# Learned estimates of DFT results

ML-r2SCAN+rVV10 gives C13H10N2O6 (P-1) a G of 6.6 GPa.
ML-r2SCAN predicts that Zr6IrGa2 (P-62m) has a G of 53 GPa.
ML-r2SCAN gives PtZrO4 (P-421m) a G of 81 GPa.
ML-r2SCAN predicts that Hf2InGa3Se (P4/nmm) has a G of 46.6 GPa.